Estimated by a model fitted to DFT

crystal & symmetry & case & method & kinetic barrier to long-range diffusion [eV] \\
\hline
SiC & F-43m & Cu atom at an interstitial site with charge +2, 3C & surrogate r2SCAN & 1.89 \\